Estimates from a network trained on simulations for known or invented materials

Calculations on the (110) AlCoIrU surface (Imma, #74) with ML-DFT (r2SCAN) yield an electron work function of 3.8 eV.

Calculations on O6RhRuTi (P4_2nm, #102) with ML-DFT (r2SCAN) yield an incompressibility of 248 GPa.

Calculations on Ta(110) on ZrO2-ended BaZrO3(001) (cubic perovskite structure) with ML-r2SCAN+rVV10 (remark: this method failed a lab check) yield a work of separation W_sep of 1.8 J/m^2.

With ML-r2SCAN+rVV10, we obtain for Cd4OP2 (I4_1/amd, #141) a shear modulus G of 24 GPa.

With ML-DFT (r2SCAN), we obtain for CuTa2(P2O7)3 (P21/c) an incompressibility of 48 GPa.

Calculations on the amorphous SiO2/HfO2 interface modified by an oxide layer of 75 at.% Be and 25 at.% Ta on a cation basis with ML-DFT (r2SCAN) (remark: a learned potential made the glass; this method failed a lab check; the HfO2 is largely crystalline) yield a threshold voltage shift of 0.10 V.

Calculations on the point defect Ga_{Si} in Ga2SiTe (P-4m2, #115) (growth conditions giving the lowest defect formation energy) with ML-r2SCAN+rVV10 with HSE06 band edges (remark: further charges may be stable) yield a defect formation energy at mid-gap of -0.1 eV.

With ML-r2SCAN+rVV10, we obtain for a nickel disilicide (110) contact to 1L-GaSe a work per unit area to rigidly separate the interface of 0.3 J/m^2.